Predictions of a model fitted to DFT for known or invented materials (not calculations):

Q: What does ML-r²SCAN+rVV10 with HSE06 band edges give for the point defect Sc_Se in Sc3Ag5Bi2Se6S2 in P-1, No. 2 (at the chemical potential limit most favorable to the defect) (remark: further charges may be stable)?
A: The formation energy with Fermi level in mid gap is 3.6 eV.

Q: What does ML-r²SCAN+rVV10 with HSE06 band edges give for the point defect N_Se in As2Se3 in C2/m, No. 12 (at the chemical potential limit most favorable to the defect) (remark: further charges may be stable)?
A: The formation energy with Fermi level in mid gap is 2.4 eV.

Q: What does an ML model of the study of a defect (r²SCAN, against HSE06's band edges) give for the point defect C_As in GaAs in F-43m, No. 216 (remark: further charges may be stable)?
A: The defect's formation energy in mid-gap, under the growth that favours it is 1.5 eV.

Task: estimate the ML-r²SCAN with HSE06 band edges result for the point defect O_i in InAlO3 in R3c, No. 161 (at the chemical potential limit most favorable to the defect) (remark: further charges may be stable).
Answer: formation energy with Fermi level in mid gap 3.7 eV

Task: estimate the ML-r²SCAN with HSE06 band edges result for Si vacancy in ScSiO3 in C2/m (in the growth that favours it most) (remark: further charges may be stable).
Answer: formation energy with Fermi level in mid gap 3.7 eV

Task: estimate the ML-r²SCAN with HSE06 band edges result for the point defect Br_S in BaPd2S4 in P2_1/m, No. 11 (at the chemical potential limit most favorable to the defect) (remark: further charges may be stable).
Answer: formation energy with Fermi level in mid gap 1.2 eV

Task: estimate the ML-r²SCAN with HSE06 band edges result for the point defect Zr_Lu in LuVO4 in I4_1/amd, No. 141 (at the chemical potential limit most favorable to the defect) (remark: further charges may be stable).
Answer: formation energy with Fermi level in mid gap -1.0 eV

Q: What does an ML model of the study of a defect (r²SCAN, against HSE06's band edges) give for interstitial Na in BiTaO4 in Pnna (remark: further charges may be stable)?
A: The defect's formation energy in mid-gap, under the growth that favours it is 1.4 eV.

Q: What does an ML model of the study of a defect (r²SCAN, against HSE06's band edges, with one trapped carrier's self-interaction removed) give for K on Zr's site in Zr2N2Se in P-3m1 (remark: further charges may be stable)?
A: The defect's formation energy in mid-gap, under the growth that favours it is 4.4 eV.

Q: What does ML-r²SCAN+rVV10 with HSE06 band edges give for the point defect Te_Ca in HgCa2Te3 in Cmc2_1, No. 36 (at the chemical potential limit most favorable to the defect) (remark: further charges may be stable)?
A: The formation energy with Fermi level in mid gap is 1.3 eV.

Task: estimate the ML-r²SCAN with HSE06 band edges result for N on O's site in ZnO in F-43m (in the growth that favours it most) (remark: further charges may be stable).
Answer: formation energy with Fermi level in mid gap 2.4 eV

Task: estimate the ML-r²SCAN with HSE06 band edges result for the point defect F_i in Hg2PO3F in C2/c, No. 15 (at the chemical potential limit most favorable to the defect) (remark: further charges may be stable).
Answer: formation energy with Fermi level in mid gap 1.3 eV